Estimated by a model fitted to DFT

crystal  theory  remark  result
tetragonal MoO2(100)/CuAu-I-type MnPt(101) junction  estimated r2SCAN+rVV10  -  ideal work of separation (W_sep) 1.77 J/m2
cubic Ir(110)/hexagonal La10Si8O3(10-10) junction  estimated r2SCAN+rVV10  -  ideal work of separation (W_sep) 4.08 J/m2
Ta2Si(101) covered by Y(0001)  estimated r2SCAN+rVV10  this method has passed no lab check, and failed one on pairs that react  separation work 3.25 J/m2
Pm-3m HfIr3(110) on P3221 CaIr2P2(10-10)  estimated r2SCAN+rVV10  this method failed a lab check: work of separation  ideal work of separation (W_sep) 3.3 J/m2